Estimates, from a fitted model

# ML-estimated Debye temperature [kelvin]; ML-estimated elastic modulus E [GPa]; ML-estimated formation enthalpy [eV/atom]; ML-estimated room-temperature thermal conductivity [W/(m K)]; ML-estimated average atomic volume [Å³]
I4/mmm YbSi2Sn2: 260 80 -0.34 22.7 22.6
Pt5Te: 180 110 -0.07 11.4 16.35
Al2SiGe: 400 110 -0.06 16.0 19.43
Rh3Sn7: 290 150 -0.42 10.6 20.0
Zn2Cr3As3: 290 100 -0.27 5.5 16.06
F-43m Co1.53Fe0.47SiIn: 390 190 -0.21 14.5 13.15
Ir0.551Ga0.029Rh0.36Se2: 240 110 -0.45 3.42 18.97
VNiAgO4: 380 100 -1.63 1.88 11.82
Ba0.57Pb0.43S: 200 56 -1.58 0.77 29.8
ZnMoCo2Sb2: 330 160 -0.18 4.70 17.14
K2Te2Cl: 160 21 -1.23 0.81 35.4
P213 Ir0.846As0.84SeBr0.054: 330 210 -0.57 7.2 17.94
K2CoS2: 230 32 -1.08 1.97 25.9
YAlZnCoNi: 370 150 -0.48 13.2 15.84
La3Cu2B2O3: 350 140 -1.97 12.1 15.47
TaPd: 290 230 -0.34 37.5 16.09